Machine-learning estimates, not calculations

the I4/mcm Ta5Ge3 (110)/Fddd TiGe2 (010) interface was studied in ML-r²SCAN+rVV10, where its W_sep equals 3.43 J/m2.
Within ML-r²SCAN+rVV10, the P63/mmc SrCuAs (11-20)/I-42d AgGaTe2 (101) interface is found to have a W_sep of 1.03 J/m2.